intermetallic Sr3Ag2Zn2 (space group No. 12), Zn–Ag exchange defect, charge: 0
functional: ML-r2SCAN meta-GGA
close anti-site pair energy: 0.1 eV

intermetallic PbBi3 (space group No. 164), Pb–Bi exchange defect, charge: 0
functional: ML-r2SCAN meta-GGA
close anti-site pair energy: 0.2 eV

Zr6Li6HF18 (space group No. 1), Li–Zr exchange defect, charge: 0
functional: ML-r2SCAN meta-GGA
close anti-site pair energy: 2.5 eV

GaAsO4 (space group No. 13), Ga–As exchange defect, charge: 0
functional: ML-r2SCAN meta-GGA
close anti-site pair energy: 1.5 eV